Machine-learning estimates, not calculations

film of ScAlO3(001) [Pnma] on Cs2TeCl6(110) [Fm-3m] / estimated r2SCAN+rVV10 / separation work: 0.36 J/m^2
film of Ni3C(11-23) [R-3c] on FeNi(101) [P4/mmm] / estimated r2SCAN+rVV10 / separation work: 4.27 J/m^2
Pm-3m LaPd3(100) on P-6m2 LiPd(0001) / estimated r2SCAN+rVV10 / separation work: 2.84 J/m^2
Fm-3m TbAs(100) on R-3m Pt2Te3(0001) / estimated r2SCAN+rVV10 / separation work: 0.52 J/m^2
film of BaTiO3(010) [Amm2] on FeAs2(010) [Pnnm] / estimated r2SCAN+rVV10 / separation work: 0.55 J/m^2
I-42m NiSi3P4(100) on Pbcm TlF(100) / estimated r2SCAN+rVV10 / separation work: 0.28 J/m^2
film of TaAs(101) [I41md] on Ta(100) [Im-3m] / estimated r2SCAN+rVV10 / separation work: 4.41 J/m^2
R-3m YOF(0001) on Fm-3m Li3Sb(100) / estimated r2SCAN+rVV10 / separation work: 0.54 J/m^2